| Compound | Space group | Theory | Total infrared intensity [km/mol] |
|---|---|---|---|
| WB2O4 | C2/c | ML-r2SCAN+U and HSE06 | 6676 |
| bismuth titanium oxide Bi2TiO5 | Pnma, #62 | ML-DFT-r2SCAN | 10576 |
| C7H6NNaO3S2 | P2_12_12_1, #19 | ML-r2SCAN+rVV10 and r2SCAN | 4597 |
| Cd2SnGeP4 | I-42m, #121 | ML-DFT-r2SCAN | 2587 |
| RbGdMo2S4O4 | C2/m, #12 | ML-DFT-r2SCAN | 7094 |
| Mg3Cu2La2O5S2 | I4/mmm, #139 | ML-DFT-r2SCAN | 10337 |
| silver thallium hydride Ag5TlH8 | C2/m, #12 | ML-DFT-r2SCAN | 12578 |
| lanthanum fluoride | Cmcm, #63 | ML-DFT-r2SCAN | 1249 |